Estimated by a model fitted to DFT

monoclinic HfO2 (P21/c), Ba-C pair (Ba_Hf–C_i); ML-predicted HSE06 hybrid DFT; binding energy (positive if they attract) (Fermi level at mid-gap) 2.82 eV
alpha-Al2O3 (R-3c), Lu on Al's site next to W on Al's site; ML-predicted HSE06 hybrid DFT (remark: shallow levels aren't counted); transition level above valence band (+3/+2) 2.47 eV